{"formula": "Ce (001) bonded to Li3PO4 (110)", "xc": "ML-r2SCAN+rVV10 with HSE06 band edges", "Schottky barrier height for electrons [eV]": 2.84}
{"formula": "Hf(0001) on PbWO4(101) (scheelite structure)", "xc": "ML-r2SCAN+rVV10 with HSE06 band edges", "Schottky barrier height for electrons [eV]": 1.21}